Surrogate-model predictions

compound; space group; system; theory; result
bixbyite Y2O3; -; complex of La replacing an Y atom and N replacing an O atom; ML-HSE06; binding energy of the complex formed via La_Y(0) + N_O(+4) → La_Y–N_O(+4) 0.12 eV
monoclinic Ga2O3; -; P on Ga's site next to interstitial O; ML-estimated HSE06; pair binding energy for a Fermi level at the conduction band's bottom 1.42 eV
zinc-blende SiGe; F-43m; F on Ge's site next to vanadium (V, which isn't a vacancy) on Si's site, an ordered alloy; ML-predicted HSE06; binding energy (positive if they attract) (between neutral defects) 1.69 eV
4H-SiC; -; As_C substitutional defect in the first coordination shell of an empty Si lattice site; ML-predicted HSE06; defect-pair binding energy for As_C(+1) + v_Si(0) → As_C–v_Si(+1) 2.16 eV
α-Al2O3; -; Be on Al's site next to Mg on Al's site; ML-HSE06; binding energy (positive if they attract) (Fermi level at the valence band's top) 0.22 eV
crystalline InGaZnO4, with Ga and Zn ordered in rows; -; Cd in place of one In atom next to a H_i interstitial; ML-estimated HSE06; binding energy (positive if they attract) (Fermi level at the valence band's top) 0.16 eV
CuAu-I ordered InGaAs2; -; P_As-Li_i pair, an ordered alloy; ML-estimated HSE06; binding energy (positive if they attract) (Fermi level at the conduction band's bottom) -0.05 eV
alpha-GaN; -; nearest-neighbour configuration of the F_N substitutional defect and one Ti atom in place of a host Ga atom; estimated HSE06; binding energy of the pair in charge state +3 -1.1 eV
germanium; -; P on the Ge sublattice next to an interstitial Li atom; ML-HSE06; binding energy when E_F lies at the valence band's top -0.38 eV
Si2N2O; Cmc21; nearest-neighbor pair of Ti on the Si site and F on the N site; ML-HSE06; Fermi-level-dependent binding energy at the conduction band's bottom -0.59 eV
2H-AlN; -; nitrogen vacancy beside a Si_N substitution; estimated HSE06; association energy for Si_N(-1) + v_N(-1) → Si_N–v_N(-2) 0.75 eV
ZB GaAs; -; substitutional F on the As site in the first coordination shell of substitutional Cu on the Ga site; surrogate HSE06; binding energy (positive if they attract) (Cu_Ga(-2) + F_As(0) → Cu_Ga–F_As(-2)) 0.82 eV
monoclinic ZrO2; P21/c; In_Zr substitution beside Ga in place of one Zr atom; ML-predicted HSE06; pair binding energy (Ga_Zr(-1) + In_Zr(-1) → Ga_Zr–In_Zr(-2)) -0.02 eV
monoclinic HfO2; P21/c; nearest-neighbor pair of a tungsten atom occupying a hafnium site and arsenic at an oxygen site; estimated HSE06; binding energy with the Fermi level at the host's own trapped hole's level -3.11 eV
bixbyite In2O3; -; C interstitial adjacent to substitutional Se on the O site; surrogate HSE06; pair binding energy for a Fermi level at the host's own trapped hole's level -3.93 eV
2H-MoS2; P63/mmc; Si atom occupying a Mo site next to a N interstitial; estimated HSE06; association energy for Si_Mo(-1) + N_i(+1) → Si_Mo–N_i(0) 1.54 eV
HfSiO4; I41/amd; Si vacancy in the first coordination shell of a single Mg atom replacing Hf; ML-HSE06; binding energy with the Fermi level at mid-gap -1.97 eV
α-quartz SiO2; -; 1NN complex of a single Cu interstitial with substitutional Be on the Si site; ML-HSE06; complex binding energy with E_F at the valence band's top 1.44 eV
β-Si3N4; P63/m; nearest-neighbor pair of silicon replacing a nitrogen atom and lithium on the silicon site; ML-HSE06; binding energy at E_F = the valence band's top 8.53 eV
silicon; -; Ba at a Si site paired with an extra, interstitial F atom; ML-estimated HSE06; binding energy at E_F = the conduction band's bottom 1.1 eV
wurtzite ZnO; P63mc; Li_i defect with Hf on the Zn sublattice as its nearest neighbour; ML-HSE06; binding energy evaluated at the valence band's top -0.93 eV
hexagonal La2O3; P-3m1; Fe_La substitution next to an iron interstitial; estimated HSE06; binding energy (positive if they attract) (between neutral defects) 1.82 eV
BN; F-43m; single Si atom replacing B adjacent to I at a site normally held by N; surrogate HSE06; E_B (neutral) 1.84 eV
rutile GeO2; P42/mnm; Na on the Ge sublattice immediately neighbouring an extra Fe atom between lattice sites; ML-predicted HSE06; binding energy (positive if they attract) (between neutral defects) 6.65 eV
2H-WSe2; P63/mmc; Ga on W's site next to O on Se's site; ML-predicted HSE06; binding energy with the Fermi level at the conduction band's bottom 0.21 eV
diamond (C); -; interstitial C with Na substituting for C as its nearest neighbour; ML-predicted HSE06; binding energy (attraction positive) for Na_C(0) + C_i(0) → Na_C–C_i(0) 5.88 eV
anatase TiO2; -; complex of Ca on the Ti site and interstitial Ni; estimated HSE06; association energy for Ca_Ti(+1) + Ni_i(+2) → Ca_Ti–Ni_i(+3) 0.11 eV
rutile SnO2; -; H atom at an interstitial site beside Na on the Sn site; ML-predicted HSE06; binding energy when E_F lies at the conduction band's bottom 2.01 eV